| Crystal | Space group | Functional | Result |
|---|---|---|---|
| CdTi2Pd4Ag | R-3m | ML-r2SCAN meta-GGA | permittivity at 633 nm (ε1) 2.6 |
| Y6Mg7Cu3RuRh4 | C2/m | ML-r2SCAN meta-GGA | daylight through a 10 nm film 25.8 % |